Neural-network predictions for materials that may not exist (not first-principles results).

We ran ML-r²SCAN on Mo-doped Al at 450 K and found that its free energy of segregation to grain boundaries is -0.36 eV. When In in Cu at 900 K is calculated with ML-r²SCAN, the free energy of segregation to grain boundaries is -0.54 eV. We ran ML-r²SCAN on Tc-doped Ir at 750 K and found that its free energy of segregation to grain boundaries is -0.06 eV. When Ga-doped Ti at 500 K is calculated with ML-r²SCAN, the free energy of segregation to grain boundaries is -0.24 eV. We ran ML-r²SCAN on I-doped Ru at 400 K and found that its free energy of segregation to grain boundaries is -1.48 eV. When Sb in Pd at 400 K is calculated with ML-r²SCAN, the free energy of segregation to grain boundaries is -0.42 eV. We ran ML-r²SCAN on Ta in Al at 400 K and found that its free energy of segregation to grain boundaries is -0.33 eV. We ran ML-r²SCAN on Mg-doped Co at 800 K and found that its free energy of segregation to grain boundaries is -0.51 eV. We ran ML-r²SCAN on K-doped Ta at 600 K and found that its free energy of segregation to grain boundaries is -1.77 eV. We ran ML-r²SCAN on Ir-doped Mo at 800 K and found that its free energy of segregation to grain boundaries is -1.25 eV. We ran ML-r²SCAN on Ga-doped Ag at 900 K and found that its free energy of segregation to grain boundaries is -0.20 eV. We ran ML-r²SCAN on K-doped Ti at 600 K and found that its free energy of segregation to grain boundaries is -0.52 eV. We ran ML-r²SCAN on Pb in Pt at 750 K and found that its free energy of segregation to grain boundaries is -0.55 eV. When Co-doped Ti at 600 K is calculated with ML-r²SCAN, the free energy of segregation to grain boundaries is -0.66 eV. When Tl-doped Pt at 550 K is calculated with ML-r²SCAN, the free energy of segregation to grain boundaries is -0.46 eV. We ran ML-r²SCAN on Pd in Ti at 900 K and found that its free energy of segregation to grain boundaries is -0.32 eV. When Sn-doped Ru at 850 K is calculated with ML-r²SCAN, the free energy of segregation to grain boundaries is -0.68 eV. When Ba in Al at 800 K is calculated with ML-r²SCAN, the free energy of segregation to grain boundaries is -2.21 eV. When Sc-doped Cu at 700 K is calculated with ML-r²SCAN, the free energy of segregation to grain boundaries is -0.80 eV. When K-doped Au at 850 K is calculated with ML-r²SCAN, the free energy of segregation to grain boundaries is -0.91 eV. We ran ML-r²SCAN on Sc-doped Ru at 800 K and found that its free energy of segregation to grain boundaries is -0.54 eV. When S-doped Al at 750 K is calculated with ML-r²SCAN, the free energy of segregation to grain boundaries is -1.03 eV. When Zr-doped Co at 850 K is calculated with ML-r²SCAN, the free energy of segregation to grain boundaries is -0.97 eV. When La-doped Al at 900 K is calculated with ML-r²SCAN, the free energy of segregation to grain boundaries is -1.78 eV. We ran ML-r²SCAN on Rh-doped Pd at 600 K and found that its free energy of segregation to grain boundaries is -0.11 eV. When Mn-doped Cu at 700 K is calculated with ML-r²SCAN, the free energy of segregation to grain boundaries is -0.23 eV. When H in Ag at 450 K is calculated with ML-r²SCAN, the free energy of segregation to grain boundaries is -0.01 eV. When Tc in W at 450 K is calculated with ML-r²SCAN, the free energy of segregation to grain boundaries is -0.67 eV. When S-doped Cu at 700 K is calculated with ML-r²SCAN, the free energy of segregation to grain boundaries is -0.96 eV. When Ti in Ni at 550 K is calculated with ML-r²SCAN, the free energy of segregation to grain boundaries is -0.41 eV. We ran ML-r²SCAN on Ga-doped Cu at 850 K and found that its free energy of segregation to grain boundaries is -0.22 eV. When Ni in Mo at 600 K is calculated with ML-r²SCAN, the free energy of segregation to grain boundaries is -1.22 eV.